Machine-learning estimates, not calculations

Crystal  Theory  Work of separation [J/m²]
Pt5Se4(001)/Cu(111) interface  surrogate r²SCAN+rVV10  1.92
SrS(100)/BaO2(001) interface  surrogate r²SCAN+rVV10  0.42
Ir3Si4(100)/Ti9Se2(100) interface  surrogate r²SCAN+rVV10  4.52
cubic PbTiO3(100)/ZnAl2O4(100) interface  surrogate r²SCAN+rVV10  2.42